Values estimated by a neural network for materials that may not exist (not simulated directly)

Crystal	Method	Work of separation without relaxation [J/m²]
Sb(0001)–monolayer α-In2Se3 (octahedral In down) interface	ML-r2SCAN+rVV10	0.29